Estimates, from a fitted model

Columns: ML-estimated band gap [eV]; ML-estimated shear modulus [GPa]; ML-estimated atomic volume Ω [Å³]; ML-estimated dielectric constant
Bi2Te0.05O2.95 is 2.8 28.6 16.76 40.8
VRbLi2F6 is 3.4 22.6 13.19 6.5
Zn0.1Pb0.9Se is 0.42 23.5 28.2 180
RbAlSiS4 is 4.3 12.2 25.8 6.8
Pnma HgSnS2 is 1.6 14.1 24.3 22.7
KDy2Ag3Se5 is 1.7 22.8 25.1 14.5
SeSr0.07Zn0.93 is 2.6 25.7 23.3 9.4
Hg7.5As3.6Sb0.4Cl6 is 1.7 11.3 25.9 19.8
PtFeSe2 is 0.45 26.0 19.16 15.6
KNdSrS3 is 3.6 26.3 27.4 11.2
Ge2SbS2I3 is 1.8 8.8 32.7 16.3
Zn3Cs2S4 is 4.0 17.7 25.8 9.5
C2/c Al2Sr3S6 is 3.8 23.2 24.3 9.9
Cd3Hf3O10 is 4.0 70 12.79 20.4
Nb2BaCs2S11 is 2.1 11.3 28.3 9.7
Ce0.0015Gd0.9985AlO3 is 7.1 123 10.39 19.1
MgBa2Sb2 is 1.0 17.9 36.8 17.6
SnCdLaAs3 is 0.40 29.9 25.9 24.8
Bi2Te1.69Se1.31 is 0.23 19.3 31.5 97
NbBaO2P is 1.0 60 17.32 42.6
Tb2SiS5 is 2.7 33.8 21.2 14.2
Al2Lu2SrGe4O15 is 5.5 55 12.54 10.2
K1.98Na0.02LiAlF6 is 11.3 32.1 12.25 7.4
Sr0.5Ba0.5MnN3 is 1.2 40.9 14.50 16.5
H4FeMoO6 is 2.3 19.3 10.48 7.1
CdNaP is 1.1 25.8 21.6 17.4
DyH2Br is 2.9 23.7 16.15 12.3
TmZnAsO is 1.8 42.5 16.90 23.1
RbIrSe1.84S0.16 is 1.2 30.6 24.2 10.5
Hg3Li2S4 is 2.1 17.7 21.3 16.2
NaC0.7Si0.3 is 2.4 18.0 17.80 9.4
Ca2ScFeO5 is 2.2 59 12.68 16.9